Learned estimates of DFT results for known or invented materials (not first-principles results)

We ran ML-r2SCANh on Cs2PbHf2O6 [P-1] and found that its formation energy is -2.7 eV per atom. We ran ML-r2SCAN meta-GGA on Hf$_{6}$Fe$_{17}$Sb$_{6}$Ru$_{7}$ [Cccm] and found that its formation energy is -0.2 eV per atom. We ran ML-r2SCAN meta-GGA on Mn3SiC [R-3m] and found that its formation energy is -0.1 eV per atom. When KCaFeRu$_{3}$P$_{4}$ [Pmm2] is calculated with ML-r2SCAN meta-GGA, the formation energy is -0.8 eV per atom.